Properties predicted by machine learning for real and hypothetical materials (not first-principles results):

yttrium indium oxide (Y<sub>2</sub>InO<sub>5</sub>) (#15), (110) slab, from the bulk band edges by ML-r2SCAN+U => ionization energy 5.94 eV
In<sub>2</sub>SeTe<sub>2</sub> (#9), temperature: 300 by ML-r2SCAN+rVV10 => κ<sub>L</sub> (avg., isotopically pure, 300 K, r2SCAN-BTE) 1.73 W/mK
As<sub>4</sub>BeGe<sub>2</sub>Mg (#82) by ML-r2SCAN meta-GGA => hole effective mass 0.37 m₀
Y-Ta-Fe compound YTa<sub>2</sub>Fe<sub>2</sub> (#139) by ML-r2SCAN meta-GGA => mean linear CTE at room temperature 6.7 10⁻⁶/K
interface of β-Al<sub>1.25</sub>In<sub>0.25</sub>Ga<sub>0.5</sub>O<sub>3</sub> with β-(Al<sub>x</sub>Ga<sub>1−x</sub>)<sub>2</sub>O<sub>3</sub> (x = 0.375), pseudomorphic on β-Al<sub>0.25</sub>Ga<sub>1.75</sub>O<sub>3</sub>(−201) by an ML model of a dielectric-dependent hybrid with spin–orbit coupling (remark: this method failed a lab check) => ΔE<sub>v</sub> (first layer relative to the second layer) 0.02 eV
NiAs<sub>2</sub> contact to Si(110) by ML-r2SCAN with HSE06 band edges (remark: this method failed a lab check) => φ<sub>Bn</sub> 0.56 eV
AsO<sub>7</sub>P<sub>2</sub>Rb (#5), (001) slab, from the bulk band edges by ML-r2SCAN meta-GGA => ionization energy 6.10 eV
LaSi contact to c-BN(001) by ML-r2SCAN meta-GGA => interface energy 3.00 J m-2
Na(110)/molybdenum disilicide-type MoSi<sub>2</sub>(110) interface by ML-r2SCAN+rVV10 (remark: this method failed a lab check) => work of separation W<sub>sep</sub> 1.18 J m-2
Co2Ti2O7 (Fd-3m) by ML-r2SCAN meta-GGA (remark: without LO-TO splitting) => highest optical phonon frequency at Γ 795 cm-1
Ge<sub>2</sub>HgS<sub>4</sub> (#87) by ML-r2SCAN+rVV10 => electron effective mass m* 0.51 m₀
Fm-3m VN(100) deposited on Fm-3m BaSe(100) by ML-r2SCAN+rVV10 (remark: this method failed a lab check) => work of separation W<sub>sep</sub> 0.62 J m-2
GeLi<sub>2</sub>Rh<sub>2</sub>Se<sub>6</sub> (#12) by ML-r2SCAN meta-GGA => hole effective mass 1.06 m₀
MoSSe (#186), native S interstitial, Δμ at the growth limit of lowest defect ΔH<sub>f</sub> by ML-r2SCAN with HSE06 band edges (remark: further charges may be stable) => formation energy for E<sub>F</sub> in the middle of the band gap 3.42 eV
As<sub>2</sub>Cs<sub>2</sub>O<sub>6</sub>Sn (#164), Sn vacancy migration, ion charge: 2, path: the easiest by ML-HSE06 on a learned potential's paths => activation barrier for hopping 1.95 eV
AsLaO<sub>4</sub> (#4) by ML-r2SCAN meta-GGA => E<sub>f</sub> -2.55 eV per atom